Machine-learning estimates, not calculations

At the surrogate HSE06 level, a complex of an aluminum-on-hafnium substitution and a boron-on-hafnium substitution (AlHf–BHf) in monoclinic HfO$_2$ (P2$_1$/c, No. 14) (remark: shallow levels aren't counted) shows a charge-state transition level (3−/2−) under the CBM of 0.16 eV.

According to surrogate HSE06, a complex of a vanadium-on-silicon substitution and potassium in an interstitial position in 4H-CSi (remark: shallow levels aren't counted) has a charge-state transition level (0/+) referenced to the VBM of 1.46 eV.

At the ML-estimated HSE06 level, a complex of a chlorine-on-oxygen substitution and an indium-on-aluminum substitution (ClO–InAl) in alpha-Al$_2$O$_3$ (remark: shallow levels aren't counted) shows a charge-state transition level (+/2+) referenced to the VBM of 0.11 eV.

At the ML-predicted r2SCAN level, silver diffusing interstitially in tetragonal O$_2$Zr (P4$_2$/nmc, No. 137) (+1 charge state) shows a migration barrier of 1.72 eV.